Machine-learning estimates for real and hypothetical materials

Calculations on amorphous Ge23Te47Se30 with ML-r2SCAN with HSE06's shift (remark: a learned potential made the glass; this method failed a lab check) yield a predicted optical gap E_opt from Tauc extrapolation of 0.89 eV.